Machine-learning estimates, not calculations

ML-estimated HSE06 run on bulk 2H-WS2, Cl_int, q = -1 finished: energy barrier for diffusion (excluding formation) = 0.79 eV
surrogate r2SCAN run on GaSb (F-43m), interstitially diffusing Pt with charge 0, zinc-blende finished: diffusion barrier = 0.48 eV
estimated HSE06 run on HfO2 (P21/c), P migration by the interstitial mechanism, monoclinic, charge +1 finished: hopping barrier for long-range diffusion = 2.33 eV
estimated r2SCAN run on rock-salt MgO, Pt interstitial [0] finished: migration barrier = 0.87 eV
estimated r2SCAN run on bixbyite In2O3, vacancy-assisted Mn on In sites (with V_In) in charge state -2 finished: hopping barrier for long-range diffusion = 2.18 eV
estimated HSE06 run on 4H-SiC, Ba(i) with charge +2 finished: diffusion barrier = 2.38 eV
surrogate r2SCAN run on TiO2 (P42/mnm), interstitially diffusing Ni [+4], rutile finished: diffusion barrier = 1.85 eV
ML-predicted r2SCAN run on BeO (P63mc), substitutional Se on the O sublattice diffusing with a O vacancy, q = +2, wurtzite finished: hopping barrier for long-range diffusion = 3.41 eV
ML-r2SCAN run on quartz-type GeO2, B_int, q = +1 finished: migration barrier = 1.69 eV
ML-predicted HSE06 run on monoclinic ZrO2, Te_O-V_O pair [+2] finished: migration barrier = 2.72 eV
estimated r2SCAN run on ZnS, Zn-site Ge with an adjacent Zn vacancy in the 0 charge state, zinc-blende finished: activation energy for migration = 1.8 eV
ML-r2SCAN run on zinc-blende ZnSe, interstitial Be atom [+2] finished: migration barrier = 0.71 eV
surrogate HSE06 run on Si (Fd-3m), vacancy-mediated Zr_Si (V_Si partner) [+1], diamond-cubic finished: kinetic barrier to long-range diffusion = 2.3 eV
estimated r2SCAN run on α-Al2O3, Se_O + V_O complex in charge state 0 finished: migration barrier = 4.93 eV
ML-estimated r2SCAN run on Si3N4, Ta in interstitial configuration in the 0 charge state, β-phase finished: activation energy for migration = 1.06 eV
surrogate r2SCAN run on YOF, Ta on interstitial sites in the 0 charge state, rhombohedral finished: rate-limiting migration barrier = 1.65 eV
ML-estimated r2SCAN run on Ga2O3 (C2/m), Mn(Ga) diffusing via V(Ga), q = +1, β-phase finished: diffusion barrier = 2.72 eV
ML-estimated r2SCAN run on zinc-blende CdTe, Zr interstitial in the +1 charge state finished: migration barrier = 1.19 eV
ML-estimated r2SCAN meta-GGA run on BAs (boron arsenide) (F4̄3m, no. 216), interstitial vanadium diffusion, zinc-blende, q=0 finished: migration barrier = 1.71 eV
estimated r2SCAN run on bulk 2H-MoS2, F in interstitial configuration [+1] finished: hopping barrier for long-range diffusion = 1.27 eV
estimated r2SCAN run on Ir (Fm-3m), Be hopping via vacancies, fcc, on Ir's site, paired with a vacancy of Ir finished: energy barrier for diffusion (excluding formation) = 1.78 eV
surrogate r2SCAN run on AlN, Bi interstitial with charge -1, wurtzite finished: migration barrier = 1.64 eV
ML-r2SCAN run on InGaAs2 (P-4m2), interstitial Al diffusion, ordered zinc-blende, charge +1 finished: diffusion barrier = 0.93 eV
ML-predicted r2SCAN run on rhombohedral LaAlO3, interstitially diffusing Ta in charge state +2 finished: hopping barrier for long-range diffusion = 1.86 eV
estimated HSE06 run on SiO2 (P3221), interstitial Hf diffusion, α-quartz, charge 0 finished: migration barrier = 1.52 eV
ML-HSE06 run on WSe2, Br in interstitial configuration, q = -1, bulk 2H finished: migration energy = 1.31 eV
ML-predicted r2SCAN run on Sc2O3 (Ia-3), manganese migration by the interstitial mechanism, bixbyite, charge +1 finished: migration barrier = 1.09 eV
estimated r2SCAN run on BN, interstitial Cr carrying total charge +3, hexagonal finished: migration barrier = 0.88 eV
ML-r2SCAN run on Si2N2O (Cmc21), interstitial Cu atoms [+2], orthorhombic finished: hopping barrier for long-range diffusion = 0.51 eV
surrogate r2SCAN run on TaN (P-6m2), F migration by the vacancy mechanism, WC-type, on Ta's site, paired with a vacancy of Ta finished: kinetic barrier to long-range diffusion = 3.87 eV
surrogate r2SCAN run on zinc-blende GaP, interstitial Nb atom in charge state +5 finished: rate-limiting migration barrier = 2.57 eV
ML-estimated r2SCAN run on GaN (P63mc), barium migration by the interstitial mechanism, wurtzite, charge +2 finished: long-range migration barrier = 1.13 eV